These calculated values have been blurred a little, so none is exact

The S_N-Si_B pair in c-BN was studied in approximate HSE06, where its E(+1/0) − E_VBM equals 4.29 eV.
A nearest-neighbor pair of a carbon atom at an interstitial site and a boron atom occupying a silicon site in silicon was studied in approximate HSE06, where its transition level above valence band (0/-1) equals 1.25 eV.
N on O's site next to a vacancy of Y in cubic Y2O3 was studied in approximate HSE06, where its position of the +4/+2 level above the VBM equals 0.86 eV.
Within approximate HSE06, the Ba_Hf-Cu_i complex in monoclinic HfO2 in P21/c is found to have a transition level above valence band (+1/0) of 0.82 eV.